Machine-learning estimates

ML-DFT (r2SCAN) run on RbK3Te4 (Pmm2) finished: CBM effective mass = 0.4 m0
ML-r²SCAN+U run on K2Co2(SO4)3 (R3m) finished: CBM effective mass = 28 m0
ML-r²SCAN+U run on Bi2ScCrO6 (P2_1/c) finished: CBM effective mass = 0.6 m0
ML-r²SCAN+rVV10 run on RbNaMg2P2 (P4mm) finished: CBM effective mass = 0.25 m0
ML-r²SCAN+rVV10 run on Zn2In9AgSe8S8 (P-42m) finished: CBM effective mass = 0.18 m0
ML-DFT (r2SCAN) run on As2TeS2 (Cm) finished: CBM effective mass = 0.3 m0
ML-DFT (r2SCAN) run on Sr4Ca11Tb2Ti3S2O21 (P-1) finished: CBM effective mass = 1.7 m0
ML-r²SCAN+U run on CaCuMn2O6 (C2/m) finished: CBM effective mass = 5 m0
ML-DFT (r2SCAN) run on Ba3Tb4O9 (P2_1) finished: CBM effective mass = 0.9 m0
ML-r²SCAN+U run on Ni6O7F5 (Cm) finished: CBM effective mass = 2.2 m0
ML-DFT (r2SCAN) run on RbBa2Ta2Ti2AgO12 (P1) finished: CBM effective mass = 0.8 m0
ML-DFT (r2SCAN) run on RbGeSbO5 (Pna21) finished: CBM effective mass = 0.4 m0
ML-DFT (r2SCAN) run on Tb6O5F8 (P1) finished: CBM effective mass = 1.1 m0
ML-DFT (r2SCAN) run on Ba2Sn2HOsO9 (P21/c) finished: CBM effective mass = 6 m0
ML-r²SCAN+rVV10 run on C12H13N3O2S (P-1) finished: CBM effective mass = 6 m0
ML-r²SCAN+U run on MgMn5Cr(PO4)6 (P1) finished: CBM effective mass = 3 m0
ML-r²SCAN+rVV10 run on KSrCrGa2Te6 (Cccm) finished: CBM effective mass = 0.6 m0
ML-DFT (r2SCAN) run on RbLiLa2O4 (Cmcm) finished: CBM effective mass = 0.9 m0
ML-r²SCAN+rVV10 run on Rh4H9N3O6 (P1) finished: CBM effective mass = 2.1 m0
ML-r²SCAN+rVV10 run on CsErZnS3 (Cmcm) finished: CBM effective mass = 0.6 m0
ML-DFT (r2SCAN) run on KHF2 (I4/mcm) finished: CBM effective mass = 0.6 m0
ML-DFT (r2SCAN) run on Y2CdTe4 (Fd-3m) finished: CBM effective mass = 0.18 m0
ML-r²SCAN+rVV10 run on P10H8I2N2Zn (C2/c) finished: CBM effective mass = 2.1 m0
ML-DFT (r2SCAN) run on KRhS2 (P-3m1) finished: CBM effective mass = 0.5 m0